Estimated by a model fitted to DFT

- hexagonal La2O3 (space group P-3m1), Re_La-Sb_La complex: ML-predicted HSE06 (remark: shallow levels aren't counted) -2/-3 ionization level above the VBM 4.72 eV